Values estimated by a neural network for known or invented materials (not calculations):

[ML-HSE06] strontium orthosilicate [No. 70]: estimated electronic band gap = 5.54 eV
[ML-HSE06] Y₄PdO₇ [No. 2]: estimated electronic band gap = 2.69 eV
[ML-HSE06] GaTiSbO6 [P21212]: estimated electronic band gap = 4.04 eV
[ML-HSE06] double perovskite Sr₂CaTeO₆: estimated electronic band gap = 5.42 eV
[ML-HSE06] Zr₂N₂Te [No. 164]: estimated electronic band gap = 0.11 eV
[ML-HSE06] LaPtSi [I41md]: estimated electronic band gap = 0.00 eV
[ML-HSE06] Rb2ZnSiSe4 [I-42m]: estimated electronic band gap = 3.36 eV
[ML-evGW0] Li₂Y₃Si₃Se₁₀ [No. 2]: estimated electronic band gap = 3.06 eV
[ML-HSE06] chalcopyrite BeGeN₂: estimated electronic band gap = 4.56 eV
[ML-HSE06] Ra₄SnF₁₀ [No. 87]: estimated electronic band gap = 5.83 eV
[ML-HSE06] MgCd₃Cl₈ [No. 166]: estimated electronic band gap = 5.09 eV
[ML-HSE06] Hf12Th2Mg3In3C8 [R3m]: estimated electronic band gap = 0.00 eV
[ML-HSE06] Cs₂LuNaCl₆ [No. 225]: estimated electronic band gap = 6.80 eV
[ML-HSE06+D3] KLaPo₂ [No. 166]: estimated electronic band gap = 1.88 eV
[ML-G0W0 with spin-orbit coupling] Na₅Al₃F₁₄ [No. 128]: estimated electronic band gap = 11.26 eV
[ML-HSE06] YAgSe₂ [No. 19]: estimated electronic band gap = 2.06 eV